ZrHfBa$_6$Se$_{10}$ in Pbca | ML-r²SCAN+rVV10 | mean vibrational frequency 113 cm-1
Y4Zn2P7 in Pmmm | ML-r²SCAN | mean vibrational frequency 206 cm-1
Np$_3$SBr$_7$ in P3m1 | ML-r²SCAN+rVV10 | mean vibrational frequency 116 cm-1
RuFeCaO$_6$ in P312 | ML-r²SCAN+U | mean vibrational frequency 377 cm-1